According to ML-r2SCAN+U, monoclinic Bi2CuMnO6 (C2, no. 5) has an effective mass of electrons of 1.09 m₀.
At the ML-r2SCAN+rVV10, without spin-orbit coupling level, Sr4Sb2Se (I-42d) shows an effective mass of electrons of 0.58 m₀.
According to ML-r2SCAN+rVV10, orthorhombic RbK2Cd2F7 (Imm2, no. 44) has an effective mass of electrons of 0.53 m₀.
According to ML-r2SCAN+U, triclinic Sr3Sc2SbTe3O18 (P-1, no. 2) has an effective mass of electrons of 3.3 m₀.
At the ML-r2SCAN+rVV10 level, monoclinic Rb3Bi2As3S12 (P2_1/c, no. 14) shows an effective mass of electrons of 1.25 m₀.
At the ML-r2SCAN+rVV10 level, monoclinic BiPO4 (C2/c, no. 15) shows an effective mass of electrons of 1.10 m₀.
According to ML-r2SCAN, rhombohedral MgTiGe3O9 (R-3, no. 148) has an effective mass of electrons of 3.9 m₀.
According to ML-r2SCAN+rVV10, LiNaHfCl6 (Cm) has an effective mass of electrons of 4.0 m₀.
At the ML-r2SCAN level, trigonal Cs3Mg2HgF9 (P-3m1, no. 164) shows an effective mass of electrons of 0.81 m₀.
According to ML-r2SCAN, orthorhombic CdUO4 (Cmmm, no. 65) has an effective mass of electrons of 13.2 m₀.
According to ML-r2SCAN, monoclinic K3SrPu2O9 (Cm, no. 8) has an effective mass of electrons of 7.6 m₀.
According to ML-r2SCAN, triclinic YPuO4(OH)2 (P-1, no. 2) has an effective mass of electrons of 10.1 m₀.
According to ML-r2SCAN, monoclinic Li2ThTe3 (C2/m, no. 12) has an effective mass of electrons of 0.61 m₀.
At the ML-r2SCAN level, monoclinic RaCa2WO6 (P2_1/c, no. 14) shows an effective mass of electrons of 1.37 m₀.
At the ML-r2SCAN+rVV10 level, orthorhombic K2NaCdCl5 (Cmc2_1, no. 36) shows an effective mass of electrons of 0.55 m₀.
At the ML-r2SCAN+rVV10 level, trigonal CaCd(OH)2Br2 (P3m1, no. 156) shows an effective mass of electrons of 0.37 m₀.
According to ML-r2SCAN, hexagonal NaGaP2H2 (P6_3/m, no. 176) has an effective mass of electrons of 0.40 m₀.
According to ML-r2SCAN, Dy2Ta2BSe2N5 (P-1) has an effective mass of electrons of 0.79 m₀.
At the ML-r2SCAN+U level, CuScTi11O24 (P21/m) shows an effective mass of electrons of 5.6 m₀.
At the ML-r2SCAN level, orthorhombic Ca2ZnSnS5 (Cmc2_1, no. 36) shows an effective mass of electrons of 0.35 m₀.
At the ML-r2SCAN+rVV10 level, cubic BeSn3RuF4 (P-43m, no. 215) shows an effective mass of electrons of 0.54 m₀.
According to ML-r2SCAN, cubic Fr2KCrH6 (Fm-3m, no. 225) has an effective mass of electrons of 0.87 m₀.
At the ML-r2SCAN+rVV10 level, orthorhombic ScTl2In3SiS9 (Pbcm, no. 57) shows an effective mass of electrons of 0.65 m₀.
At the ML-r2SCAN level, orthorhombic MgSiO3 (Pmma, no. 51) shows an effective mass of electrons of 0.47 m₀.
According to ML-r2SCAN+rVV10, monoclinic C5H8Te7P2Se2 (C2/c, no. 15) has an effective mass of electrons of 0.71 m₀.
At the ML-r2SCAN+rVV10 level, hexagonal AsPS4 (P-6m2, no. 187) shows an effective mass of electrons of 0.74 m₀.
At the ML-r2SCAN level, cubic CaZn3Pt4O12 (Im-3, no. 204) shows an effective mass of electrons of 1.10 m₀.
At the ML-r2SCAN level, CsLiGd2O4 (Cmcm) shows an effective mass of electrons of 0.85 m₀.
At the ML-r2SCAN+U level, triclinic Bi2ZnCrO6 (P1, no. 1) shows an effective mass of electrons of 2.9 m₀.
At the ML-r2SCAN level, Pb3As2S8 (R-3c) shows an effective mass of electrons of 0.96 m₀.
According to ML-r2SCAN+rVV10, monoclinic Cs6ScSb3 (P2_1/m, no. 11) has an effective mass of electrons of 0.93 m₀.
At the ML-r2SCAN+rVV10 level, monoclinic Se10H2F4 (P2_1/c, no. 14) shows an effective mass of electrons of 1.13 m₀.